amorphous Si12As17Se34S37 by ML-r2SCAN with HSE06's shift (remark: a learned potential made the glass; this method failed a lab check) -> estimated optical band gap (Tauc) 2.0 eV
In0.375Al0.625As0.875P0.125/In0.4375Al0.5Ga0.0625As, strained to GaAs (001) by ML-HSE06 with spin–orbit coupling (remark: this method failed a lab check) -> valence band step from In0.4375Al0.5Ga0.0625As to In0.375Al0.625As0.875P0.125 -0.1 eV